compound & space group & case & functional & remark & result \\
\hline
CsCdTlCl6 & P312 & - & ML-r2SCAN+rVV10 & - & estimated bandgap energy 2.9 eV \\
Ge solute in Cu at 800 K & - & - & ML-r²SCAN & - & grain boundary segregation free energy -0.4 eV \\
tetragonal Bi$_{10}$PdO$_{9}$Br$_{10}$(110) & P$\bar{4}$ & - & ML-r2SCAN+rVV10 & - & surface energy γ 0.4 J/m^2 \\
rhombohedral Sr$_{4}$MgIn$_{2}$ & R$\bar{3}$m & - & ML-r²SCAN & - & ΔE$_{f}$ -0.3 eV atom⁻¹ \\
bilayer CaI2(H2O)2 & - & - & ML-r2SCAN+rVV10 & this method failed a lab check & interfacial work of separation 0.33 J/m^2 \\
NaF(001) (rock salt type) with a W(110) overlayer & - & - & ML-r2SCAN+rVV10 & this method failed a lab check & ideal work of separation (W$_{sep}$) 0.4 J/m^2 \\
monoclinic Sr$_{2}$CaO$_{2}$I$_{2}$ & C2/m & - & ML-HSEsol & without LO-TO splitting & highest phonon wavenumber at q = 0 (without LO–TO splitting) 508 cm⁻¹ \\
stack with Cs oxide between amorphous SiO$_{2}$ and amorphous HfO$_{2}$ at a coverage of 3.6×10¹⁴ cations/cm² & - & - & ML-r²SCAN & a learned potential made the glass; this method failed a lab check; the HfO2 is largely crystalline & V$_{th}$ shift -2.19 V \\
rhombohedral Y$_{8}$TaC$_{3}$S$_{4}$O$_{2}$ & R$\bar{3}$m & - & ML-r²SCAN & - & rigidity modulus 87 GPa \\
monolayer MoSSe (S side down) on Rh(100) & - & - & ML-r2SCAN+rVV10 & - & unrelaxed work of separation W$_{sep}$ 1.9 J/m^2 \\
NaTa$_{x}$Sb$_{1-x}$O$_{3}$ (x = 0.25)–Sr$_{x}$Ca$_{1-x}$HfO$_{3}$ (x = 0.5) heterointerface, coherently strained to (001)-oriented AgNbO$_{3}$ & - & - & an ML model of a dielectric-dependent hybrid + SOC & this method failed a lab check & E$_{c}$(second layer) - E$_{c}$(first layer) 2.6 eV \\
melt-quenched amorphous Bi–Ge–W–O (23.2 at.% Bi, 7.8 at.% Ge, 4.6 at.% W and 64.3 at.% O) & - & - & ML-r2SCAN with HSE06's shift & a learned potential made the glass; this method failed a lab check & estimated Tauc band gap 3.6 eV \\
tetragonal Co$_{6}$GaC & P4/mmm & - & ML-PBEsol & - & bulk modulus 244 GPa \\
Rh11VO18 & P-3 & - & ML-r2SCAN+U & - & estimated bandgap energy 0.8 eV \\
Al12Zn6Ni5Ge4Au18 & P63mc & - & ML-PBEsol & - & electron-phonon resistivity at 300 K 25 micro-ohm cm \\
film of V$_{3}$Ir on InP(110) & - & - & ML-r2SCAN with HSE06 band edges & this method failed a lab check & Schottky barrier to the conduction band 0.4 eV \\
triclinic Mo$_{2}$Rh$_{5}$W$_{3}$O$_{20}$ & P$\bar{1}$ & - & ML-r2SCAN+U & without LO-TO splitting & highest phonon wavenumber at q = 0 (without LO–TO splitting) 815 cm⁻¹ \\
Ir3Sb2 & Ibam & (130) surface & an ML model of the study of adsorption in HSE06+D4 (starting from r2SCAN's structures) & - & E$_{ads}$(H) from HSE06+D4 -0.9 eV \\
monoclinic Li$_{4}$MnW$_{3}$O$_{12}$ & P2 & - & ML-r2SCAN+U and HSE06 & - & electronic contribution to the dielectric constant 4.2 \\
monoclinic CaLaGaSiO$_{6}$ & Pc & - & ML-r2SCAN+U & - & rigidity modulus 104 GPa \\
triclinic C$_{8}$H$_{11}$N$_{4}$KO$_{8}$ & P$\bar{1}$ & - & ML-r2SCAN+rVV10 & - & m$_{h}$* 15 m0 \\
TiNbTe$_{4}$ bilayer & - & - & ML-r2SCAN+rVV10 & this method failed a lab check & interfacial work of separation 0.37 J/m^2 \\
orthorhombic Mg$_{2}$AsN$_{3}$ & Imm2 & - & ML-HSE06 & - & estimated bandgap energy 2.6 eV \\
orthorhombic Hf$_{10}$ScMnN$_{6}$ & Imm2 & - & ML-r²SCAN & - & plasma energy 2.2 eV \\